# Approximate values from a learned model for known or invented materials (not simulated directly)

Formula & Space group & Method & Remark & Result \\
\hline
Cs3LuAs2 & Ibam & ML-r2SCAN + SOC & - & electronic band gap at the r2SCAN+SOC level 1.1 eV \\
Cu2SbSe4 & I-42m & ML-r2SCAN+rVV10 & - & Poisson ratio 0.36 \\
RbMgPtF6 & Cc & ML-r2SCAN+U+rVV10 & - & electron density-of-states effective mass 17 m_e \\
Ca2Zn4CuPd3Au4 & P-6m2 & ML-DFT (r2SCAN) & - & interband ε_2 at 1 eV 32 \\
Cd4In2O7 & P6_3/mmc & ML-DFT (r2SCAN) & - & highest polar longitudinal optical phonon frequency 597 cm⁻¹ \\
RbH2NpO5 & Pbca & ML-r2SCAN shifted to the HSE06 gap & - & E_onset (direct absorption, α = 1/μm) 3.8 eV \\
LaZn5 on AlN(000-1) & - & ML-r2SCAN with HSE06 band edges & this method failed a lab check & p-type Schottky barrier height 2.8 eV \\
SrZnAl2S5 & C2/m & ML-DFT (r2SCAN) & - & strongest IR peak position 421 cm⁻¹ \\